At the ML-r²SCAN level, amorphous Sb85La15 oxide (remark: a learned potential made the glass) shows a formation energy of -2.00 eV/atom.
According to ML-r2SCAN+D3, amorphous selenium-sulfur (85 at.% Se and 15 at.% S) (remark: a learned potential made the glass) has a formation energy of 0.08 eV/atom.
According to ML-r²SCAN, amorphous Si18.5Sc12.3Y5.4O63.7 (remark: a learned potential made the glass) has a formation energy of -3.30 eV/atom.
According to ML-r²SCAN, amorphous Si14Al8.8Y7Ta5.3O64.9 (remark: a learned potential made the glass) has a formation energy of -3.15 eV/atom.
At the ML-r2SCAN+D3 level, amorphous As32Ga6S50Te12 (remark: a learned potential made the glass) shows a formation energy of -0.11 eV/atom.
At the ML-r2SCAN+D3 level, amorphous germanium-arsenic-selenium (28 at.% Ge, 12 at.% As and 60 at.% Se) (remark: a learned potential made the glass) shows a formation energy of -0.13 eV/atom.
At the ML-r²SCAN level, amorphous Mg22.8Si19.2Ti2.7O33.2N22.2 (remark: a learned potential made the glass) shows a formation energy of -2.17 eV/atom.
At the ML-r²SCAN level, amorphous Ge26.8La6.1Sc2.9O59.2N5.1 (remark: a learned potential made the glass) shows a formation energy of -2.32 eV/atom.